# Predictions of a model fitted to DFT for real and hypothetical materials

[ML-HSE06] K2MoF5 (space group Pnma): estimated energy gap = 4.26 eV
[ML-r2SCAN with HSE06 band edges] Ti3Ir/Si (100) interface, with Er segregation (remark: this method failed a lab check; 4f levels left out): Schottky barrier height for electrons = 0.24 eV
[ML-r2SCAN+D3] amorphous Ge28Sb8Te64 (remark: a learned potential made the glass): energy of formation per atom = 0.05 eV per atom
[ML-r²SCAN] Ag3YOIBr3 (space group P4/nmm): electron effective mass = 0.30 m₀
[ML-r²SCAN] Sn8Mg7BaBr2O16F14 (space group P-1): estimated energy gap = 2.47 eV
[ML-r2SCAN+rVV10] amorphous Nb43Ta40Ti17 oxide (remark: a learned potential made the glass): ΔE_form = -2.98 eV per atom
[ML-r²SCAN] Co7Fe9 (space group Pm-3m) (remark: without LO-TO splitting): highest optical phonon frequency at Γ = 320 cm-1
[ML-r²SCAN] amorphous silicon aluminum oxynitride (Si0.51Al0.49O1.434N0.214) (remark: a learned potential made the glass): energy of formation per atom = -2.72 eV per atom